| crystal | symmetry | theory | formation energy per atom [eV/atom] |
|---|---|---|---|
| Ca6CoN5 | P63/mcm | ML-DFT-r2SCAN | -0.89 |
| Ba2MgSn3Zn4 | P-4m2 | ML-DFT-r2SCAN | -0.44 |
| VCuBr4 | P4122 | ML-r2SCAN+rVV10 | -0.81 |
| Cs2KTl3Cl6 | C2/m | ML-r2SCAN+rVV10 | -1.73 |
| PbNi3(P2O7)2 | P21/c | ML-r2SCAN+U | -2.17 |
| MgGaSnSb3 | P21 | ML-r2SCAN+rVV10 | -0.18 |
| TiC3Al4 | P4/mmm | ML-r2SCAN+rVV10 | -0.32 |
| Hf2NbPt3 | Cmmm | ML-DFT-r2SCAN | -0.96 |
| Ni2CrS4 | Cm | ML-rev-vdW-DF2 | -0.54 |
| K2Ag4Se3 | C2/m | ML-DFT-PBEsol | -0.47 |
| CaPd4Al | Cmmm | ML-DFT-r2SCAN | -0.73 |
| K6HfO5 | I4mm | ML-DFT-r2SCAN | -2.01 |
| Pb2Sn2S6 | P21/c | ML-DFT-r2SCAN | -0.54 |
| HfNb2Au6 | R-3m | ML-DFT-r2SCAN | -0.26 |
| Li2LaNb4O8 | P-62m | ML-DFT-HSE06 | -2.62 |
| CsAsO3 | Cmce | ML-DFT-r2SCAN | -1.66 |